Machine-learning estimates for known or invented materials.

formula; symmetry; theory; hole effective mass [m_e]
La3O4At; P4/mmm, no. 123; ML-r2SCAN; 1.22
Dy12H24Br2N6S3Zn; P-1; ML-r2SCAN+rVV10; 2.62
La3Na4SbSe2S6; P-1, no. 2; ML-r2SCAN; 2.76
TaBiLa2O7; Cmcm, no. 63; ML-r2SCAN+rVV10; 1.65
AuBaTeF; P4/nmm, no. 129; ML-r2SCAN+rVV10; 0.55
MgCaNa2Cl6; R3, no. 146; ML-r2SCAN+U+rVV10; 5.9
Rb3ErO3; C2/m; ML-r2SCAN+rVV10; 8.0
BaSe (barium selenide); R3m, no. 160; ML-r2SCAN+rVV10; 0.89
Cs2SiSeS2; Cmc2_1, no. 36; ML-r2SCAN; 4.1
Ce3Sr2BaK6S12; P2_1/c, no. 14; ML-r2SCAN+rVV10; 3.11
RuSrBa3O6; R-3c, no. 167; ML-r2SCAN; 4.4
PbBiCuIn2F15; I4/mmm, no. 139; ML-r2SCAN; 3.4
In11Nb3O24; P1; ML-r2SCAN; 10.3
PaCeN2Te; I4mm, no. 107; ML-r2SCAN; 17.9
C11H9ClN4OS2; P-1, no. 2; ML-r2SCAN+rVV10; 7.7
Bi10Ba6I8O17; Pbam, no. 55; ML-r2SCAN; 1.96